crystal  method  remark  result
face-centered cubic Pt (111)/tetragonal AlInAs2 (100) [zincblende (110)]  ML-r2SCAN+rVV10 with HSE06 band edges  this method failed a lab check  E_c − E_F at the interface 0.5 eV
junction between PbTiO3 and Sr0.5Pb0.5Zr0.25Sn0.75O3 on Ba0.5Pb0.5TiO3(001)  an ML model of a dielectric-dependent hybrid + SOC  this method failed a lab check  E_c(second layer) - E_c(first layer) 1.4 eV